Predictions of a model fitted to DFT for materials that may not exist (not calculations).

Q: What does ML-r2SCAN give for CsCdP3O9 (space group Pnma)?
A: The mh is 8.5 m_e.

Task: estimate the ML-r2SCAN result for Zn2GeO4(SO3) (space group P21) (remark: without LO-TO splitting).
Answer: highest-frequency Γ mode without LO–TO splitting 1155 1/cm

Q: What does ML-r2SCAN give for TaFe2B2(112) (space group No. 139)?
A: The work function is 4.72 eV.

Q: What does ML-r²SCAN+rVV10 give for the interface between TiN(001) and O-terminated PdCoO2(0001) (remark: this method failed a lab check)?
A: The ideal work of separation is 2.94 J/m^2.

Task: estimate the ML-r2SCAN result for LaY15Ga7C8(011) (space group No. 11).
Answer: surface energy γ 1.14 J/m^2

Q: What does ML-r2SCAN give for SrAg2Au(100) (space group No. 62)?
A: The surface energy γ is 0.77 J/m^2.

Task: estimate the ML-HSE06 result for Eu4DyYTa2O12 (space group P-1) (remark: 4f levels left out).
Answer: estimated band gap 1.82 eV

Task: estimate the ML-r²SCAN+rVV10 result for tetragonal LaOF(001) deposited on cubic K2Se(111) (remark: this method failed a lab check).
Answer: ideal work of separation 0.44 J/m^2

Task: estimate the ML-RPBE result for Ga2IrPd(102) (space group No. 123).
Answer: Ead of O using RPBE 0.71 eV

Q: What does ML-r²SCAN with hybrid band edges give for the a-Sc0.6Er0.4O0.91N0.39/ML WSe2 heterojunction (remark: a learned potential made the glass; this method failed a lab check; 4f levels left out)?
A: The conduction-edge offset (Sc0.6Er0.4O0.91N0.39 minus WSe2) is 2.14 eV.

Q: What does ML-r²SCAN+rVV10 give for TlMo3Re3Te6Se2 (space group No. 146)?
A: The modulus of elasticity in shear is 27.7 GPa.

Task: estimate the ML-r2SCAN result for Ti2TaN3 (space group No. 12).
Answer: E_f -1.68 eV/atom

Task: estimate the ML-r²SCAN+rVV10 result for the ZnGa2Se4 bilayer (remark: this method failed a lab check).
Answer: W_sep 0.302 J/m^2

Q: What does ML-r2SCAN give for Al5Ni2Rh3 (space group No. 10)?
A: The bulk modulus K is 187 GPa.

Q: What does ML-r2SCAN give for In6Pd7Al16 (space group No. 225)?
A: The E_f is -0.44 eV/atom.

Q: What does ML-r2SCAN give for Ti19N27 (space group No. 157)?
A: The bulk modulus K is 229 GPa.